Estimated by a model fitted to DFT

ML-r2SCAN gives Pd_int [+2] in rhombohedral LiTaO3 a long-range migration barrier of 1.92 eV.
estimated r2SCAN gives Cl migration by the vacancy mechanism in SiC in P63mc (4H, on C's site, paired with a vacancy of C, charge +1) a migration barrier of 4.03 eV.
ML-predicted r2SCAN predicts that Mn_Ti + V_Ti complex in Ti (hcp) has a migration barrier of 0.71 eV.
ML-r2SCAN gives Cd_int in the +2 charge state in germanium a rate-limiting migration barrier of 0.35 eV.
surrogate HSE06 gives As_int^+5 in La2O3 in P-3m1 (hexagonal) a hopping barrier for long-range diffusion of 1.92 eV.
ML-estimated r2SCAN gives the interstitial Au atom carrying total charge +3 in bixbyite Y2O3 an activation energy for migration of 1.6 eV.
ML-predicted r2SCAN predicts that Pt_i in the +1 charge state in Si (diamond-cubic) has a kinetic barrier to long-range diffusion of 0.49 eV.
ML-estimated r2SCAN predicts that interstitial P atoms [+5] in BeO (wurtzite) has a rate-limiting migration barrier of 3.63 eV.
ML-estimated r2SCAN gives interstitial Ga diffusion in ZnTe in F-43m (zinc-blende, charge +1) a migration barrier of 0.97 eV.
ML-estimated HSE06 predicts that Mo atom at an interstitial site in the +1 charge state in Al2O3 in R-3c (corundum) has a kinetic barrier to long-range diffusion of 2.89 eV.
estimated HSE06 predicts that interstitial Ta atoms in the +3 charge state in YOF (rhombohedral) has a kinetic barrier to long-range diffusion of 1.92 eV.
ML-estimated r2SCAN gives Si migration by the interstitial mechanism in AlAs in F-43m (zinc-blende, charge -2) a long-range migration barrier of 1.09 eV.
ML-HSE06 gives migration of interstitial Co in Ga2O3 in C2/m (β-phase, charge +2) an energy barrier for diffusion (excluding formation) of 0.34 eV.
surrogate r2SCAN predicts that Y migration by the vacancy mechanism in BAs in F-43m (zinc-blende, on B's site, paired with a vacancy of B, charge -1) has an energy barrier for diffusion (excluding formation) of 3.93 eV.
surrogate r2SCAN gives vacancy-mediated S diffusion in ZrN in Fm-3m (rock-salt, on Zr's site, paired with a vacancy of Zr) a hopping barrier for long-range diffusion of 3.16 eV.
estimated r2SCAN predicts that interstitial Hf diffusion in Y3Al5O12 in Ia-3d (garnet, charge +2) has a hopping barrier for long-range diffusion of 1.44 eV.